Estimates for ideal, clean interfaces

| crystal | functional | remark | work of separation [J/m²] |
|---|---|---|---|
| P63/mmc NbSe2(0001) on Pm-3n V3Si(110) | ML-r2SCAN+rVV10 | - | 2.55 |
| interface between Mg (0001) and TaN-terminated TaN (10−11) (tungsten carbide structure) | ML-r2SCAN+rVV10 | this method has passed no lab check, and failed one on pairs that react | 2.47 |